# Neural-network predictions for possibly hypothetical materials

ML-DFT-r2SCAN predicts that potassium hafnium scandium oxide (KHf₂Sc₂O) (space group P4/mbm, No. 127) has an E_coh per atom of 5.0 eV per atom.

ML-DFT-r2SCAN gives La₅Ag₄Cu intermetallic (space group P4/mmm, No. 123) an E_coh per atom of 3.7 eV per atom.

ML-DFT-r2SCAN gives Al₃Ag₄Cu intermetallic (space group R-3m, No. 166) an E_coh per atom of 3.3 eV per atom.

ML-r2SCAN+rVV10 predicts that Al1 Br3 H6 N2 (space group P-1, No. 2) has an E_coh per atom of 3.4 eV per atom.

ML-DFT-r2SCAN predicts that MgNa intermetallic (space group Pbca, No. 61) has an E_coh per atom of 1.7 eV per atom.

ML-DFT-r2SCAN predicts that Cr3 Ge16 Ru1 (space group P6₃/mmc, No. 194) has an E_coh per atom of 3.8 eV per atom.

ML-DFT-r2SCAN gives Hf₃MnIr₂ intermetallic (space group P4/nbm, No. 125) an E_coh per atom of 6.8 eV per atom.

ML-r2SCAN+rVV10 predicts that Au2SnWS6 (space group Pm) has an E_coh per atom of 4.1 eV per atom.

ML-DFT-r2SCAN predicts that scandium samarium selenide (Sc₂SmSe) (space group Cmcm, No. 63) has an E_coh per atom of 4.7 eV per atom.

ML-DFT-r2SCAN predicts that yttrium sodium carbide (YNa₂C₂) (space group P-3m1, No. 164) has an E_coh per atom of 4.4 eV per atom.

ML-r2SCAN+rVV10 gives Mg2Sn3Se8 (space group P213) an E_coh per atom of 3.5 eV per atom.

ML-DFT-r2SCAN predicts that Ca₂Ir₂Al₃ intermetallic (space group C2/m, No. 12) has an E_coh per atom of 4.9 eV per atom.

ML-r2SCAN+rVV10 predicts that cadmium telluride (CdTe₂) (space group Pa-3, No. 205) has an E_coh per atom of 2.4 eV per atom.

ML-r2SCAN+rVV10 gives K2W4O13 (space group P-3) an E_coh per atom of 6.2 eV per atom.

ML-DFT-r2SCAN predicts that tantalum silicide (Ta₃Si₂) (space group P4/mbm, No. 127) has an E_coh per atom of 7.2 eV per atom.

ML-DFT-r2SCAN gives Ga3Rh4Ag4 (space group Immm) an E_coh per atom of 4.0 eV per atom.

ML-DFT-r2SCAN predicts that calcium hafnium titanium oxide (Ca₃Hf₂TiO₉) (space group P-3m1, No. 164) has an E_coh per atom of 6.8 eV per atom.

ML-r2SCAN+rVV10 predicts that Ni2 P1 Se1 (space group R3m, No. 160) has an E_coh per atom of 4.3 eV per atom.

ML-DFT-r2SCAN predicts that hafnium cobalt silicide (Hf₄CoSi) (space group I422, No. 97) has an E_coh per atom of 6.3 eV per atom.

ML-DFT-r2SCAN predicts that molybdenum tin silicide (MoSnSi₂) (space group P-31m, No. 162) has an E_coh per atom of 4.6 eV per atom.

ML-DFT-r2SCAN gives SrAg5Sn7 (space group Imm2) an E_coh per atom of 3.0 eV per atom.

ML-DFT-r2SCAN predicts that TeTh2S3 (space group P-3m1) has an E_coh per atom of 5.9 eV per atom.

ML-DFT-r2SCAN predicts that As1 Nb1 O6 Ti1 (space group P2₁/c, No. 14) has an E_coh per atom of 6.0 eV per atom.

ML-DFT-r2SCAN predicts that yttrium iron ruthenium silicide (Y₂FeRu₅Si₂) (space group P4/mbm, No. 127) has an E_coh per atom of 6.0 eV per atom.

ML-DFT-r2SCAN predicts that La2Ag5Al5 (space group Amm2) has an E_coh per atom of 3.7 eV per atom.

ML-DFT-r2SCAN gives LiHg2PS4 (space group Pmn21) an E_coh per atom of 2.7 eV per atom.

ML-DFT-r2SCAN predicts that SrPd₂Ga intermetallic (space group R-3m, No. 166) has an E_coh per atom of 3.9 eV per atom.

ML-DFT-r2SCAN predicts that W₉Fe₇ intermetallic (space group Pm-3m, No. 221) has an E_coh per atom of 6.4 eV per atom.

ML-DFT-r2SCAN gives Ta₃W₂Cr intermetallic (space group Cmmm, No. 65) an E_coh per atom of 7.3 eV per atom.

ML-DFT-r2SCAN gives Ti3Ga2Al (space group P-42m) an E_coh per atom of 4.3 eV per atom.

ML-DFT-r2SCAN gives Li₇Zn₂ intermetallic (space group P-3m1, No. 164) an E_coh per atom of 1.7 eV per atom.

ML-DFT-r2SCAN gives Au₅Mn₄ intermetallic (space group P-3m1, No. 164) an E_coh per atom of 3.6 eV per atom.